Machine-learning estimates, not calculations

Cu(001)/Sc2O3(110) was studied in estimated r2SCAN+rVV10 (remark: this method failed a lab check: a work of adhesion's change between two substrates), where its interface separation energy equals 1.25 J/m2.
Within estimated r2SCAN+rVV10, Fm-3m AgCl(110) on Pnnm OsAs2(010) is found to have a work of separation per unit area of 1.21 J/m2.
Within estimated r2SCAN+rVV10, tetragonal CuGaSe2(101)/cubic TiNiSn(110) is found to have a work of separation per unit area of 1.86 J/m2.
Within estimated r2SCAN+rVV10, tetragonal Nb3B2(100)/rhombohedral NaScO2(10-14) (remark: this method failed a lab check: work of separation) is found to have a work of separation per unit area of 1.68 J/m2.
cubic LaSe(100)/tetragonal AgTaF6(001) was studied in estimated r2SCAN+rVV10 (remark: this method failed a lab check: work of separation), where its work of separation per unit area equals 1.17 J/m2.
R32 Ni3Se2(10-11) on I4/mcm Mo2B(211) was studied in estimated r2SCAN+rVV10, where its work of separation per unit area equals 2.64 J/m2.
hexagonal ScB2(11-20)/orthorhombic TaB(010) was studied in estimated r2SCAN+rVV10, where its work of separation per unit area equals 4.39 J/m2.
cubic Cu3Au(100)/tetragonal Mo5Si3(110) was studied in estimated r2SCAN+rVV10, where its work of separation per unit area equals 3.77 J/m2.
Within estimated r2SCAN+rVV10, tetragonal Mo2N(001)/tetragonal AgAlSe2(101) (remark: this method failed a lab check: work of separation) is found to have a work of separation per unit area of 1.6 J/m2.
cubic ZrB12(111)/tetragonal Hf2Ge(112) was studied in estimated r2SCAN+rVV10, where its work of separation per unit area equals 4.98 J/m2.
Ce(001) on ReB2(11−20) (rhenium diboride structure) was studied in estimated r2SCAN+rVV10 (remark: this method has passed no lab check, and failed one on pairs that react), where its interface separation energy equals 3.97 J/m2.
orthorhombic ZrSi(010)/tetragonal LaCuOSe(100) was studied in estimated r2SCAN+rVV10 (remark: this method failed a lab check: work of separation), where its work of separation per unit area equals 1.12 J/m2.